ML estimates for materials that may not exist (not simulated directly):

With ML-r²SCAN+rVV10, we obtain for Y(0001)/1L PbI$_{2}$ a rigid work of separation of 3.15 J/m².
Calculations on Rh(110)/1L Bi$_{2}$Te$_{3}$ with ML-r²SCAN+rVV10 yield a rigid work of separation of 3.25 J/m².